Crystal, Space group, Case, Theory, Remark, Transition level above valence band (0/-1) [eV]
rhombohedral BeGaPSe, R3m, V_Se, ML-DFT-HSE06, further charges may be stable, 1.97
Lu4Pb3O12, P-1, Tl on Pb's site, ML-DFT-HSE06, further charges may be stable, 0.84
trigonal hafnium(IV) sulfide, P-3m1, Ge_Hf, ML-r²SCAN+rVV10 with HSE06 band edges, further charges may be stable, 1.66
monoclinic Bi2As4O13, C2/c, V_O, ML-r²SCAN with HSE06 band edges, further charges may be stable, 3.61
Cu2CdSiSeS3, Cm, N on S's site, ML-DFT-HSE06, further charges may be stable, 0.59
orthorhombic LaMg2NbN4, Pmn21, C_N, ML-DFT-HSE06, further charges may be stable, 1.44
IrPS, P213, Cl on S's site, ML-DFT-HSE06, further charges may be stable, 2.57
rhombohedral Mg3WO6, R-3, Nb_W, ML-DD-RSH-CAM, further charges may be stable, 2.19
monoclinic LuY3O6, C2, vanadium atom occupying an yttrium lattice site, ML-r²SCAN with HSE06 band edges, further charges may be stable, 4.23
orthorhombic scandium oxide chloride, Pmmn, Mg_Sc, ML-DD-RSH-CAM, further charges may be stable, 1.94
orthorhombic InGaAlSb3, Imm2, N_Sb, ML-r²SCAN+rVV10 with HSE06 band edges, further charges may be stable, 0.73
monoclinic V2O3(SeO4)2, C2/c, Si_V, ML-r²SCAN with HSE06 band edges, further charges may be stable, 3.22